{"compound": "SrY2O4", "space_group": "Cmcm", "system": "Mg on Y's site", "method": "ML-r2SCAN with HSE06 band edges", "remark": "further charges may be stable", "transition level above valence band (0/-1) [eV]": 1.22}
{"compound": "orthorhombic barium iron oxide BaFeO2", "space_group": "Cmcm, orthorhombic", "system": "(110) facet", "method": "ML-r2SCAN meta-GGA", "ionization potential [eV]": 1.65}
{"compound": "tetragonal Fe2Ge3Mn7Si2", "space_group": "I4/mmm, tetragonal", "method": "ML-r2SCAN meta-GGA", "formation energy [eV per atom]": -0.18}
{"compound": "Na3B4C32", "space_group": "P2/m", "method": "ML-r2SCAN meta-GGA", "plasma frequency [eV]": 3.56}
{"compound": "Y5ScN6", "space_group": "C2/m", "method": "ML-HSE06 hybrid DFT", "predicted band gap [eV]": 0.99}
{"compound": "cubic barium oxide BaO", "space_group": "Fm-3m, cubic", "system": "(210) facet, from the bulk band edges", "method": "ML-r2SCAN meta-GGA", "ionization potential [eV]": 3.11}
{"compound": "TbZrPt6", "space_group": "P4/mmm", "method": "ML-r2SCAN meta-GGA", "bulk modulus [GPa]": 212}
{"compound": "melt-quenched amorphous S0.5Ge0.38Ga0.12", "method": "ML-r2SCAN+rVV10", "remark": "a learned potential made the glass", "density [g/cm³]": 3.70}